crystal	symmetry	theory	ε(0)
Ni3Na2S4	Ibam	ML-r²SCAN and HSE06	11.4
Zn2Ca3O5	R-3m	ML-r2SCAN	26.4
U2SrO7	I41/amd	ML-r2SCAN	15.7
SeGe2O6	P21/m	ML-r2SCAN	12.0
Ni4ZrCa4O10	C2/m	ML-r²SCAN+U and HSE06	15.9
V3CaO8	Ccc2	ML-HSE06	11.9
TiOBr	Pmmn	ML-r²SCAN+U+rVV10 and HSE06	11.1
PaZn2Te4	I-42m	ML-r²SCAN and r²SCAN+rVV10	15.1
Al2Mg2YLaS8	Imma	ML-r2SCAN	12.8
CrCa2N3	P-1	ML-r2SCAN	16.3
MgPrCsTe3	Cmcm	ML-r²SCAN and r²SCAN+rVV10	11.1
Au2Se	Pn-3m	ML-r2SCAN	7.1
NZP-type RbTi2P3O12	-	ML-r2SCAN	14.2
Ti2V4Ge2Bi4O23	C2	ML-r²SCAN+U	35.1
C35H38O5	P1	ML-r2SCAN	3.69
Hf3O3N2	Cmc21	ML-r²SCAN and r²SCAN+rVV10	16.0